Estimates, from a fitted model

Columns: ML-estimated shear modulus [GPa]; ML-estimated Debye temperature [kelvin]
Sr0.0072Mn2.43Ca0.1128Al1.98Si3Fe0.47O12: 97 730
monoclinic Sn4B3 (C2/m): 50 310
Ti3Si0.8P0.2C2: 142 780
Eu0.85Sr0.15O: 55 340
Ti3Si0.62Sn0.38C2: 129 700
Rb2Na2SiO4: 23.1 340
GdI3O12 (P63/m): 22.2 260
CoMoPt: 115 390
La4Ti2Pb3: 25.0 180
Eu2MgSb2: 26.8 210
YCl1.7Te0.3: 15.9 220
Ti5O2: 75 500
cubic VGeO (Im-3m): 70 450
V0.99I0.01: 43.9 390
NaAlGe2O6: 67 580
Ga0.09Cu2Ge0.91Se3: 21.8 240
KCa3CeF10: 34.8 420
Al0.752Si0.048Co6.32W0.88: 101 450
SbF5: 14.5 230
TmPt4: 78 250
BeTeWSe2: 26.6 220
cubic Sr0.7Hg0.3O (Fm-3m): 40.7 300
CsLaFeP3O11: 39.9 410
SmPtAl4: 64 370